Crystal, Space group, System, Method, Result
K₃AgCO₃, P6₃/mmc, (112̄4) facet, ML-r2SCAN, nitrogen adsorption energy calculated with the r²SCAN functional 2.0 eV
RhAuBi4, P4/mmm, (102) surface, ML-r2SCAN, oxygen adsorption energy calculated with the r²SCAN functional 1.1 eV
Mg₂Al₃SiBi, C2/c, (100) facet, ML-r2SCAN, fluorine adsorption energy calculated with the r²SCAN functional -2.0 eV
SrNi2Cu3, P6/mmm, (10-12) surface, ML-RPBE, sulfur adsorption energy calculated with the RPBE functional -2.2 eV
Mn₃InTaSe₈, R3m, (011̄2) facet, ML-r2SCAN, H₂O adsorption energy (r2SCAN) -0.7 eV
ZnTiTa₂O₈, P2, (001) facet, an ML model of the study of adsorption in HSE06+D4 (starting from r2SCAN's structures), OH adsorption energy (HSE06+D4) 1.9 eV
CaAl₂P₂, P6₃/mmc, (0001) facet, an ML model of the study of adsorption in HSE06 (starting from r2SCAN+rVV10's structures), HSE06 adsorption energy of S -1.5 eV
SiRuAs, P6̄2m, (224̄1) facet, an ML model of the study of adsorption in HSE06 (starting from r2SCAN's structures), HSE06 adsorption energy of F -1.0 eV
Rh₅GaP, P4/mmm, (001) facet, ML-r2SCAN, hydrogen adsorption energy calculated with the r²SCAN functional -0.6 eV
CaPd₂As₂, I4/mmm, (103) facet, "ML-BEEF-vdW, on RPBE's structures", O adsorption energy (BEEF-vdW) -0.3 eV
MgGeN₂, I4̄2d, (110) facet, an ML model of the study of adsorption in HSE06 (starting from r2SCAN+rVV10's structures), energy of adsorption of H₂O from the Heyd–Scuseria–Ernzerhof (HSE06) functional -1.3 eV
W2C, P-3m1, (01-11) surface, ML-RPBE, hydrogen adsorption energy calculated with the RPBE functional -0.7 eV
Mg₄In₃TeSe₅S₃, Cm, (001) facet, "ML-BEEF-vdW, on RPBE's structures", H adsorption energy (BEEF-vdW) -0.1 eV
Ba2As, P-3m1, (01-11) surface, ML-RPBE, RPBE-calculated adsorption energy E_ads for OH -1.8 eV
YPd₂Sn, Pmma, (001) facet, an ML model of the study of adsorption in HSE06 (starting from r2SCAN's structures), HSE06 adsorption energy of H -0.2 eV
FePdAs₆, C2/m, (100) facet, ML-RPBE, oxygen adsorption energy calculated with the RPBE functional 0.9 eV